Output of a DFT surrogate (not simulated directly).

Within ML-PBEsol with spin–orbit coupling, hexagonal MgFe<sub>6</sub>AsIr<sub>2</sub> [P-6m2] is found to have a phonon-limited resistivity at 300 K of 62 μΩ cm.
Within ML-PBEsol with spin–orbit coupling, Th2K [I4/mcm] is found to have a phonon-limited resistivity at 300 K of 61 μΩ cm.
La4LuCdAu6 [R-3m] was studied in ML-PBEsol with spin–orbit coupling, where its phonon-limited resistivity at 300 K equals 76 μΩ cm.
hexagonal Ta-Cu-Ga compound TaCuGa [P6<sub>3</sub>mc] was studied in ML-PBEsol with spin–orbit coupling, where its phonon-limited resistivity at 300 K equals 35 μΩ cm.
Within ML-DFT-PBEsol, Sr2Ni9B [P6/mmm] is found to have a phonon-limited resistivity at 300 K of 24 μΩ cm.
hexagonal VFe<sub>4</sub>B (vanadium iron boride) [P6/mmm] was studied in ML-DFT-PBEsol, where its phonon-limited resistivity at 300 K equals 34 μΩ cm.
hexagonal W<sub>2</sub>P (tungsten phosphide) [P6<sub>3</sub>/mmc] was studied in ML-DFT-r2SCAN, where its phonon-limited resistivity at 300 K equals 31 μΩ cm.
hexagonal Ni-La compound Ni<sub>2</sub>La [P-62c] was studied in ML-DFT-r2SCAN, where its phonon-limited resistivity at 300 K equals 66 μΩ cm.
Within ML-PBEsol with spin–orbit coupling, orthorhombic Nb-Al compound NbAl<sub>2</sub> [Cmcm] is found to have a phonon-limited resistivity at 300 K of 19 μΩ cm.
Hf2Tl2N [P63/mmc] was studied in ML-DFT-PBEsol, where its phonon-limited resistivity at 300 K equals 20 μΩ cm.
hexagonal Hf<sub>2</sub>CdC (hafnium cadmium carbide) [P6<sub>3</sub>/mmc] was studied in ML-DFT-r2SCAN, where its phonon-limited resistivity at 300 K equals 19 μΩ cm.
Within ML-PBEsol with spin–orbit coupling, Al9FeCu2 [Pm-3m] is found to have a phonon-limited resistivity at 300 K of 23 μΩ cm.